Q: What does ML-HSE06 give for NaMgSi3N5 [P21]?
A: The predicted energy gap is 5.26 eV.

Q: What does ML-r2SCAN give for KLaCu2Sb2 [P-3m1]?
A: The E_f is -0.71 eV atom⁻¹.

Task: estimate the ML-r2SCAN+D3 result for a-GeTeSeS (atomic ratio Ge:Te:Se:S = 35:6:30:29) (remark: a learned potential made the glass).
Answer: formation energy -0.19 eV atom⁻¹

Task: estimate the ML model of a dielectric-dependent hybrid with spin–orbit coupling result for the BaZrxTi1−xO3 (x = 0.25)/Ba0.5Sr0.5Zr0.5Sn0.5O3 heterojunction, pseudomorphic on SrSnO3(001) (remark: this method failed a lab check).
Answer: conduction band lineup (second layer measured from the first layer) 2.71 eV

Q: What does ML-r2SCAN+rVV10 with HSE06 band edges give for a B6As(10-11) (R-3m)/Ba2In2O5(100) (Ima2) junction?
A: The valence band lineup (film measured from the substrate) is -0.25 eV.

Q: What does ML-r2SCAN give for B16BiAs8P7 [I-4]?
A: The r2SCAN-calculated ε_inf is 9.9.

Q: What does ML-r2SCAN give for a (111)-oriented HoRuPb surface [F-43m]?
A: The WF is 3.61 eV.

Q: What does ML-r2SCAN give for a neutral Mg vacancy in K2MgS2 [Ibam] (at the Mg-rich extreme)?
A: The formation energy is 5.40 eV.

Task: estimate the ML-r2SCAN result for the c-BN(001)–W2B interface.
Answer: interface energy E_int 4.54 J m⁻²

Q: What does ML-HSE06 with spin–orbit coupling give for Cd0.9375Mg0.0625Se0.5625Te0.4375/Hg0.125Mg0.875S0.5625Se0.4375 on GaSb(110) (remark: this method failed a lab check)?
A: The valence band lineup (first layer measured from the second layer) is 1.10 eV.

Q: What does ML-r2SCAN+rVV10 give for a (10-1)-oriented Mg2GaCuTe3Se surface [P-1] (from the bulk band edges)?
A: The ionisation energy is 5.27 eV.

Task: estimate the ML-r2SCAN result for a (001)-oriented CeSm2Ru2 surface [C2/c].
Answer: WF 2.76 eV

Q: What does ML-HSE06 give for KIn2Te6As2P [P1]?
A: The predicted energy gap is 1.48 eV.

Task: estimate the ML-r2SCAN+rVV10 with HSE06 band edges result for Pt(111) on Sr2TiO4(001) (K2NiF4 structure).
Answer: electron barrier height 1.41 eV

Q: What does ML-r2SCAN give for Sr3Hf3Cu12O13 [I41/amd]?
A: The G-modulus is 37.6 GPa.

Task: estimate the ML-r2SCAN result for the IrTl/a-HfO2 interface, interfacial oxygen 4.5 nm⁻² (remark: a learned potential made the glass).
Answer: unrelaxed work of adhesion 1.81 J m⁻²

Task: estimate the ML-r2SCAN result for Ti6NbTe2 [P-62m].
Answer: intraband plasma frequency 2.00 eV

Q: What does ML-r2SCAN give for SrNiSi3 [I4mm]?
A: The bulk resistivity at room temperature is 19.1 micro-ohm cm.

Q: What does ML-r2SCAN+rVV10 give for a neutral Se vacancy in ordered Mg0.2Cd0.8Se [I-4] (at the Se-rich extreme)?
A: The formation energy is 3.08 eV.

Q: What does ML-r2SCAN give for a single platinum impurity atom in zirconium (Zr) [P6/mmm]?
A: The solution energy relative to the elemental solute is -1.36 eV.

Task: estimate the ML-r2SCAN+rVV10 with HSE06 band edges result for AlN(11-20) (P63mc) covered by Au(100) (Fm-3m) (remark: this method failed a lab check).
Answer: electron barrier height 3.16 eV

Q: What does ML-r2SCAN on a learned potential's paths give for O diffusion via vacancies in Ti2Sn3O10 [Cmmm] (ion charge: -2, path: the easiest)?
A: The migration energy is 1.15 eV.

Q: What does ML-r2SCAN+rVV10 give for TiN(100) (Fm-3m) on a Sb3C2(001) (Pnma) substrate, lattice match 2 (remark: this method failed a lab check)?
A: The interface separation energy is 0.74 J m⁻².

Q: What does ML-HSE06 give for amorphous La61Si39 oxynitride with 37% N (remark: a learned potential made the glass)?
A: The predicted bandgap energy with band tails included is 3.81 eV.

Q: What does ML-r2SCAN+rVV10 give for BiInTe [P1] (300 K)?
A: The isotopically pure lattice thermal conductivity is 1.63 W/mK.

Q: What does ML-r2SCAN+rVV10 with HSE06 band edges give for P63/mmc Hf(10-11) on Cmce LaOS(201) (remark: this method failed a lab check)?
A: The electron barrier height is 0.83 eV.

Q: What does ML-r2SCAN give for CrMn3P4 [P-6]?
A: The predicted energy gap is 0.00 eV.

Q: What does ML-r2SCAN give for a (100)-oriented CoTiAl surface [Pnma]?
A: The WF is 3.54 eV.

Q: What does ML-r2SCAN with HSE06's shift give for a-Al–W–Mg–O–N (17.6 at.% Al, 14.1 at.% W, 7.4 at.% Mg, 30.4 at.% O and 30.4 at.% N) (remark: a learned potential made the glass; this method failed a lab check)?
A: The predicted optical band gap (Tauc) is 3.42 eV.

Q: What does ML-r2SCAN give for Sr3Nb6Zn6Ag4Cl2F34 [P-3m1] (remark: without LO-TO splitting)?
A: The ω_max(Γ) is 602 1/cm.

Q: What does ML-LDA give for Hf8InMo10N14 [R-3]?
A: The bulk modulus B is 296 GPa.

Q: What does ML-r2SCAN+rVV10 give for CdO(100) (Fm-3m) on a ZrO2(101) (P42/nmc) substrate (remark: this method failed a lab check)?
A: The interface separation energy is 1.29 J m⁻².